YSc2SnN (P4/mmm) | ML-DFT-r2SCAN | free-carrier plasma frequency 3.9 eV
W5Se3S (I4/m) | ML-DFT-r2SCAN | free-carrier plasma frequency 2.4 eV
BaHf21Tl7N11 (P21/c) | ML-DFT-r2SCAN | free-carrier plasma frequency 2.4 eV
Sn2Cu3La (Cmcm) | ML-DFT-r2SCAN | free-carrier plasma frequency 3.3 eV
IrIn3Ti2Hf6N5 (Cmc21) | ML-DFT-r2SCAN | free-carrier plasma frequency 2.8 eV
Ni2Cr4VGe2 (Cm) | ML-DFT-r2SCAN | intraband plasma energy at the r2SCAN level 1.8 eV
Zr7MnSb14PRu8 (Pnma) | ML-DFT-r2SCAN | free-carrier plasma frequency 2.0 eV
Zr18AlZn2In2Cu (P3m1) | ML-DFT-r2SCAN | free-carrier plasma frequency 2.3 eV
PoMgZnGe2 (I-4m2) | ML-DFT-r2SCAN | free-carrier plasma frequency 2.8 eV
Sr3LaMg4 (P4/mmm) | ML-DFT-r2SCAN | free-carrier plasma frequency 3.2 eV
HfNb2Rh3 (P4/mmm) | ML-DFT-r2SCAN | free-carrier plasma frequency 5.7 eV
Sc2TeSe (R3m) | ML-DFT-r2SCAN | free-carrier plasma frequency 1.0 eV
Ag7Cr2Te4 (P2/c) | ML-DFT-r2SCAN | free-carrier plasma frequency 1.6 eV
Zn4NiLa (Pmma) | ML-DFT-r2SCAN | free-carrier plasma frequency 3.8 eV
SrZn4Ge3 (P-6m2) | ML-DFT-r2SCAN | free-carrier plasma frequency 3.7 eV
PtY2GeSi (C2/m) | ML-DFT-r2SCAN | free-carrier plasma frequency 2.7 eV
ordered Hf6Mg0.5Zn0.5N3 (P3) | ML-r2SCAN, from the Fermi surface | mean plasma frequency 2.3 eV
Ir6Cr2Ni3 (I4/mmm) | ML-DFT-r2SCAN | free-carrier plasma frequency 4.5 eV
Ni3Pd3Ti2 (Pm) | ML-DFT-r2SCAN | free-carrier plasma frequency 2.3 eV
In3CuSe (Cmcm) | ML-DFT-r2SCAN | free-carrier plasma frequency 3.9 eV
InNi2Ho2 (Cmmm) | ML-DFT-r2SCAN | free-carrier plasma frequency 4.5 eV
Sc3Ga3Sb2Ru3Rh5 (C2) | ML-DFT-r2SCAN | free-carrier plasma frequency 2.9 eV
Sn2PtY2 (I-42m) | ML-DFT-r2SCAN | free-carrier plasma frequency 2.3 eV
Ga2In4Mn7Ba (I4/mmm) | ML-DFT-r2SCAN | free-carrier plasma frequency 2.5 eV
In2AuY (I4/mmm) | ML-DFT-r2SCAN | free-carrier plasma frequency 5.2 eV
Ni5MnGe (R-3m) | ML-DFT-r2SCAN | free-carrier plasma frequency 4.3 eV
Ir3La2Ge5 (Ibam) | ML-DFT-r2SCAN | free-carrier plasma frequency 2.4 eV
WTa3S8 (Imm2) | ML-r2SCAN+rVV10 | free-carrier plasma frequency 1.8 eV
YVCo3 (Fm-3m) | ML-DFT-r2SCAN | free-carrier plasma frequency 2.8 eV
Hf3Gd8OTe4 (R-3m) | ML-DFT-r2SCAN | free-carrier plasma frequency 1.9 eV
Sr4Ge3 (R-3m) | ML-r2SCAN+rVV10 | free-carrier plasma frequency 1.4 eV
Fe9Ca2Y (R-3m) | ML-DFT-r2SCAN | free-carrier plasma frequency 3.2 eV